These calculated values have been blurred a little, so none is exact.

The approximate HSE06 hybrid DFT data give the metastable transition level above valence band (+2/+1) for P on Si's site next to a vacancy of O in ZrSiO4 (I41/amd) as 1.70 eV.
Note that the approximate HSE06 hybrid DFT metastable transition level above valence band (-1/-2) for a pair made of C substituting for Si and C substituting for Si in β-silicon nitride (P63/m) is 3.08 eV.
The approximate HSE06 hybrid DFT value of the metastable transition level above valence band (+1/0) for P on Ge's site next to Sb on Ge's site in diamond-cubic Ge (Fd-3m) is about 0.8 eV.
The metastable transition level above valence band (+7/+6) that approximate HSE06 hybrid DFT assigns to C on O's site next to C on O's site in bixbyite In2O3 (Ia-3) (remark: C_O–C_O(+6) may not be converged; a level of C_O–C_O may be missing) is -0.2 eV.
With the approximate PBE0 functional, the metastable transition level above valence band (-2/-3) for Al on Mg's site next to B on Mg's site in MgO (Fm-3m) (remark: Al_Mg–B_Mg(-3) can rearrange into a lower defect; Al_Mg–B_Mg(-3) has rearranged away from the named sites; the host may rearrange around Al_Mg–B_Mg(-3); some electrons of Al_Mg–B_Mg(-3) may be the host's own; Al_Mg–B_Mg can rearrange into a lower defect) works out to about 6.95 eV.
Checked the approximate r2SCAN meta-GGA metastable transition level above valence band (0/-1) for a pair made of F substituting for O and Si substituting for Sc in cubic scandium oxide (Ia-3) and got 4.37 eV.
Entry for Ge on La's site next to Zr on La's site in hexagonal La2O3 (P-3m1) (remark: Ge_La–Zr_La(0) has rearranged away from the named sites; the host may rearrange around Ge_La–Zr_La(0)): approximate HSE06 hybrid DFT metastable transition level above valence band (0/-1) = about 4.87 eV.
The approximate HSE06 hybrid DFT prediction for the metastable transition level above valence band (0/-1) of a pair made of Ge substituting for Y and a H interstitial defect in cubic yttrium oxide is 4.6 eV.
Estimated metastable transition level above valence band (-3/-4) for C on Si's site next to a vacancy of Si in beta-Si3N4 (P63/m) (remark: C_Si–v_Si(-4) may not be converged; C_Si–v_Si can rearrange into a lower defect) (approximate HSE06 hybrid DFT): 3.1 eV.
We report the approximate HSE06 hybrid DFT metastable transition level above valence band (+1/0) for a pair made of Cl substituting for Se and a vacancy on the Se sublattice in zincblende zinc selenide (remark: the host may rearrange around Cl_Se–v_Se(+1); the host may rearrange around Cl_Se–v_Se(0)) as about 2.39 eV.
The short answer is that the approximate r2SCAN meta-GGA metastable transition level above valence band (0/-1) for In on Ga's site next to interstitial F in wurtzite GaN (P63mc) (remark: In_Ga–F_i can rearrange into a lower defect) is -0.4 eV.
